Machine-learning estimates, not calculations

| Formula | Space group | Case | Theory | Result |
|---|---|---|---|---|
| theta-alumina | C2/m | Cl_{i}-Nb_{Al} | estimated HSE06 | binding energy (positive if they attract) (Fermi level at the valence band's top) -1.09 eV |
| α-quartz silica | P3_221 | Si_{i}-Na_{Si} | ML-predicted HSE06 | binding energy (positive if they attract) (between neutral defects) 9.62 eV |
| m-hafnium oxide | - | Cu_{i}-V_{Hf} | ML-estimated HSE06 | binding energy (positive if they attract) (v_Hf(-1) + Cu_i(+2) → v_Hf–Cu_i(+1)) 2.9 eV |
| diamond cubic Si | Fd-3m | Ag on Si's site next to interstitial Mn | surrogate HSE06 | binding energy (positive if they attract) (between neutral defects) 2.03 eV |
| alpha-gallium nitride | - | Co_{i}-B_{Ga} | ML-estimated HSE06 | binding energy (positive if they attract) (between neutral defects) 0.78 eV |
| 3C-silicon carbide | F-43m | Y_{Si}-Ga_{C} | ML-estimated HSE06 | binding energy (positive if they attract) (Ga_C(+1) + Y_Si(+1) → Ga_C–Y_Si(+2)) 1.89 eV |
| rock salt magnesium oxide | - | H_{i}-Br_{O} | ML-HSE06 | binding energy (positive if they attract) (Br_O(+1) + H_i(+1) → Br_O–H_i(+2)) -0.04 eV |
| β-gallium oxide | - | Y_{Ga}-Mg_{Ga} | ML-predicted HSE06 | binding energy (positive if they attract) (Fermi level at mid-gap) 0.04 eV |
| zinc blende gallium arsenide | - | K_{i}-F_{As} | ML-predicted HSE06 | binding energy (positive if they attract) (F_As(+2) + K_i(+1) → F_As–K_i(+3)) -0.25 eV |
| zinc blende indium phosphide | F-43m | W_{In}-Al_{In} | estimated HSE06 | binding energy (positive if they attract) (between neutral defects) -0.03 eV |
| tetragonal germanium dioxide | - | Nb_{Ge}-As_{Ge} | ML-estimated HSE06 | binding energy (positive if they attract) (Fermi level at the conduction band's bottom) 1 eV |
| diamond (carbon) | - | Li_{i}-H_{i} | estimated HSE06 | binding energy (positive if they attract) (Fermi level at the conduction band's bottom) 2.13 eV |